1. Tm2Sc8WO18 in P212121: ML-r²SCAN bulk modulus K 169 GPa
2. Ag$_{2}$SbSF$_{5}$ in P2/m: ML-HSE ion-clamped dielectric constant 2.88
3. amorphous Si83Al13Ba4 oxide: ML-r²SCAN with HSE06's shift (remark: a learned potential made the glass; this method failed a lab check) predicted Tauc gap 7.05 eV
4. CsIr$_{3}$Te$_{8}$ in C2/m: ML-PBEsol+SOC intrinsic resistivity at 300 K 81 μΩ cm
5. CsPTeO5 in Cm: ML-r²SCAN0 (remark: without LO-TO splitting) highest-frequency Γ mode without LO–TO splitting 1170 1/cm
6. YPdBi in F-43m, Ga on Bi's site: ML-HSE (remark: further charges may be stable) (0/-1) acceptor level above the valence band 0.00 eV
7. LiLa4AlO8 in Cmmm, (131) surface: ML-r²SCAN ionization potential (IP) 5.60 eV
8. BaY$_{4}$Si$_{5}$O$_{17}$ in P2$_{1}$/m, K-on-Ba substitution (KBa): ML-r²SCAN with HSE06 band edges (remark: further charges may be stable) (0/-1) acceptor level above the valence band 1.55 eV
9. P63/mmc MoTe2(0001) on F-43m ZnS(110): ML-r²SCAN+rVV10 (remark: this method failed a lab check) separation work 0.27 J/m^2
10. amorphous Se-Ge-Si (44 at.% Ge and 10 at.% Si, balance Se): an ML model of a learned potential mass density 4.34 g/cm³
11. Sr2Pb2SmCu3O8 in C2/c, (31-2) surface, from the bulk band edges: ML-r²SCAN (remark: 4f levels left out) ionization potential (IP) 4.15 eV
12. Fm-3m SrS(100) on Fm-3m CaF2(111), fit 2: ML-r²SCAN+rVV10 with HSE06 band edges E$_{v}$(SrS) - E$_{v}$(CaF$_{2}$) 4.53 eV
13. Zn$_{x}$Cd$_{1-x}$Te (x = 0.0625)/Zn$_{x}$Mg$_{1-x}$Te (x = 0.125) heterojunction, strained to CdTe (001): ML-HSE06+SOC (remark: this method failed a lab check) E$_{v}$(Zn$_{0.0625}$Cd$_{0.9375}$Te) - E$_{v}$(Zn$_{0.125}$Mg$_{0.875}$Te) 0.56 eV
14. Ca$_{2}$CoNiGe$_{9}$N$_{14}$ in P3: ML-r²SCAN effective mass of a hole (m*$_{h}$) 7.7 m_e
15. (010) orthorhombic SmIn3SbSe surface in Immm: ML-RPBE γ$_{surf}$ 0.17 J/m^2
16. largely disordered LaGa on amorphous Al2O3: ML-r²SCAN (remark: a learned potential made the glass) work of separation with slabs frozen at the interface geometry 3.04 J/m^2